Within ML-r2SCAN+rVV10, Pb<sub>2</sub>CdO<sub>2</sub>BrCl (Cm) is found to have a hole effective mass of 1.6 m₀. Within ML-r2SCAN+rVV10, cubic perovskite RbCaBr<sub>3</sub> is found to have a hole effective mass of 1.9 m₀. Within ML-r2SCAN+rVV10, CsAgAl2Cl8 (R3m) is found to have a hole effective mass of 11 m₀. Within ML-r2SCAN+U, BaFeSi<sub>2</sub>Ge<sub>2</sub>O<sub>10</sub> (P1) is found to have a hole effective mass of 36 m₀. Within ML-r2SCAN+U, Ba<sub>2</sub>ZnFe<sub>2</sub>RhO<sub>7</sub> (R3) is found to have a hole effective mass of 8 m₀. CsRb<sub>2</sub>Ag<sub>3</sub>As<sub>2</sub> (R-3m) was studied in ML-r2SCAN+rVV10, where its hole effective mass equals 0.9 m₀. KBeInI4 (P21/m) was studied in ML-r2SCAN+rVV10, where its hole effective mass equals 1.0 m₀. Cs<sub>2</sub>ZrSb<sub>2</sub> (Ibam) was studied in ML-r2SCAN+rVV10, where its hole effective mass equals 0.5 m₀. PuZnO<sub>3</sub> (P2<sub>1</sub>/c) was studied in ML-r2SCAN+U, where its hole effective mass equals 5 m₀. Fe3SbV2(MgO4)6 (P1) was studied in ML-r2SCAN+U, where its hole effective mass equals 14 m₀. Ca4SiN4 (P-1) was studied in ML-DFT (r2SCAN), where its hole effective mass equals 2.7 m₀. Within ML-DFT (r2SCAN), SrZr(BO<sub>3</sub>)<sub>2</sub> (R-3) is found to have a hole effective mass of 2.4 m₀. Within ML-r2SCAN+U, KV<sub>3</sub>Si<sub>6</sub>O<sub>17</sub> (Cc) is found to have a hole effective mass of 21 m₀. TlAlS<sub>2</sub> (I4/mcm) was studied in ML-r2SCAN+rVV10, where its hole effective mass equals 0.6 m₀. LiYZrSe<sub>4</sub> (Imma) was studied in ML-DFT (r2SCAN), where its hole effective mass equals 0.7 m₀. Na<sub>4</sub>RuN<sub>3</sub> (Cc) was studied in ML-DFT (r2SCAN), where its hole effective mass equals 8 m₀. Within ML-DFT (r2SCAN), GaHfF5 (C2/c) is found to have a hole effective mass of 2.3 m₀. Mg<sub>3</sub>Mo<sub>7</sub>O<sub>24</sub> (R-3c) was studied in ML-r2SCAN+U, where its hole effective mass equals 19 m₀. Rb2NbF6 (P-3m1) was studied in ML-DFT (r2SCAN), where its hole effective mass equals 32 m₀. Within ML-DFT (r2SCAN), BaBiGaO<sub>5</sub> (C2/c) is found to have a hole effective mass of 3 m₀. C<sub>21</sub>H<sub>14</sub>N<sub>2</sub>O<sub>3</sub> (P2<sub>1</sub>) was studied in ML-r2SCAN+rVV10, where its hole effective mass equals 9 m₀. AgBiCuF<sub>6</sub> (C2/c) was studied in ML-DFT (r2SCAN), where its hole effective mass equals 8 m₀. Within ML-r2SCAN+rVV10, NbVTe<sub>2</sub>Cl<sub>6</sub>O<sub>2</sub>F<sub>8</sub> (Cm) is found to have a hole effective mass of 6 m₀. Within ML-r2SCAN+rVV10, HgC4Si3H5Cl2 (P21/m) is found to have a hole effective mass of 1.5 m₀. Se<sub>24</sub>H<sub>20</sub>BRb (I-42m) was studied in ML-r2SCAN+rVV10, where its hole effective mass equals 5 m₀. SrHf(BO3)2 (R-3c) was studied in ML-r2SCAN+rVV10, where its hole effective mass equals 2.1 m₀. N<sub>2</sub>H<sub>6</sub>As<sub>2</sub>S<sub>6</sub> (P2<sub>1</sub>/c) was studied in ML-r2SCAN+rVV10, where its hole effective mass equals 2.5 m₀. Within ML-r2SCAN+rVV10, Hg2WO4 (P2/c) is found to have a hole effective mass of 0.8 m₀. NaHoF<sub>4</sub> (C2/c) was studied in ML-DFT (r2SCAN), where its hole effective mass equals 7 m₀. Within ML-DFT (r2SCAN), Ca<sub>3</sub>MgAsHN<sub>4</sub> (Pmmn) is found to have a hole effective mass of 1.3 m₀. Within ML-r2SCAN+rVV10, TiAt<sub>2</sub> (P-3m1) is found to have a hole effective mass of 6 m₀. SiTeS (P-1) was studied in ML-r2SCAN, without spin-orbit coupling, averaged at 300 K, over all directions, where its average hole effective mass equals 1.4 m₀.